Predictions of a model fitted to DFT for real and hypothetical materials (not calculations):

monoclinic YScV2O8 (#15) / ML-r2SCAN, quasi-harmonic to first order / mean linear thermal expansion at 300 K by r2SCAN 5.9 10⁻⁶/K
YMoN3 (Cmcm) / ML-r²SCAN / mean linear thermal expansion at 300 K 5.8 ppm/K
orthorhombic HfMoGe (#62) / ML-r²SCAN / mean linear thermal expansion at 300 K 7.1 ppm/K
tetragonal Pd6As (#123) / ML-r2SCAN, quasi-harmonic to first order / mean linear thermal expansion at 300 K by r2SCAN 12.5 10⁻⁶/K
hexagonal SrAlAs (#187) / ML-r²SCAN / mean linear thermal expansion at 300 K 13.4 ppm/K
orthorhombic RbTlSe4 (#19) / ML-r2SCAN+rVV10, quasi-harmonic to first order / mean linear thermal expansion at 300 K by r2SCAN 25.8 10⁻⁶/K
monoclinic Be5Zn9Cd6Se20 (#13) / ML-r2SCAN+rVV10 / mean linear thermal expansion at 300 K 6.8 ppm/K
CdMg3Te4 (P-43m) / ML-r²SCAN / mean linear thermal expansion at 300 K 5.6 ppm/K
orthorhombic Ta6NbW (#65) / ML-r²SCAN / mean linear thermal expansion at 300 K 6.3 ppm/K
KNa3Nb3VO12 (R3c) / ML-r2SCAN+rVV10, quasi-harmonic to first order / mean linear thermal expansion at 300 K by r2SCAN 14.0 10⁻⁶/K
monoclinic La3YCo2 (#12) / ML-r2SCAN, quasi-harmonic to first order / mean linear thermal expansion at 300 K by r2SCAN 9.8 10⁻⁶/K
LuNbS4 (I41/amd) / ML-r²SCAN / mean linear thermal expansion at 300 K 6.2 ppm/K
V4ZnB (P4/mcc) / ML-r2SCAN, quasi-harmonic to first order / mean linear thermal expansion at 300 K by r2SCAN 7.6 10⁻⁶/K
miassite (Rh17S15) / ML-r2SCAN, quasi-harmonic to first order / mean linear thermal expansion at 300 K by r2SCAN 7.9 10⁻⁶/K
Zn4Sb2O9 (P-3c1) / ML-r²SCAN / mean linear thermal expansion at 300 K 9.1 ppm/K
triclinic Mg5O9 (#2) / ML-r2SCAN, quasi-harmonic to first order / mean linear thermal expansion at 300 K by r2SCAN 10.8 10⁻⁶/K
tetragonal Hf2Sn (#141) / ML-r²SCAN / mean linear thermal expansion at 300 K 7.9 ppm/K
tetragonal BaWO4 (#88) / ML-r²SCAN / mean linear thermal expansion at 300 K 11.4 ppm/K
tetragonal Sc2Rh5AlB2 (#127) / ML-r²SCAN / mean linear thermal expansion at 300 K 8.4 ppm/K
Zr2Nb2CdSnO12 (Pbcn) / ML-r2SCAN, quasi-harmonic to first order / mean linear thermal expansion at 300 K by r2SCAN 4.9 10⁻⁶/K
orthorhombic MgCa3O4 (#31) / ML-r²SCAN / mean linear thermal expansion at 300 K 7.6 ppm/K
orthorhombic Fe5W3 (#42) / ML-r2SCAN, quasi-harmonic to first order / mean linear thermal expansion at 300 K by r2SCAN 7.5 10⁻⁶/K
TaV6Al (P-31m) / ML-r2SCAN, quasi-harmonic to first order / mean linear thermal expansion at 300 K by r2SCAN 7.6 10⁻⁶/K
orthorhombic GaTeF (#58) / ML-r²SCAN / mean linear thermal expansion at 300 K 17.7 ppm/K
rhombohedral Y3Fe3Sb10O24 (#160) / ML-r2SCAN, quasi-harmonic to first order / mean linear thermal expansion at 300 K by r2SCAN 6.2 10⁻⁶/K
cubic Zn4O3S (#215) / ML-r²SCAN / mean linear thermal expansion at 300 K 4.8 ppm/K
NaAlSiO4 (P213) / ML-r2SCAN, quasi-harmonic to first order / mean linear thermal expansion at 300 K by r2SCAN 6.7 10⁻⁶/K
orthorhombic TiZnGaAl (#47) / ML-r2SCAN, quasi-harmonic to first order / mean linear thermal expansion at 300 K by r2SCAN 12.2 10⁻⁶/K
Cu2B6Zn3Si2 (Pmma) / ML-r2SCAN, quasi-harmonic to first order / mean linear thermal expansion at 300 K by r2SCAN 10.5 10⁻⁶/K
Fe7Al (Im-3m) / ML-r2SCAN, quasi-harmonic to first order / mean linear thermal expansion at 300 K by r2SCAN 11.2 10⁻⁶/K
monoclinic Nb3S4Se2 (#12) / ML-r2SCAN+rVV10, quasi-harmonic to first order / mean linear thermal expansion at 300 K by r2SCAN 14.7 10⁻⁶/K
Zr12V5Ga5Cu10 (P2/m) / ML-r2SCAN, quasi-harmonic to first order / mean linear thermal expansion at 300 K by r2SCAN 10.0 10⁻⁶/K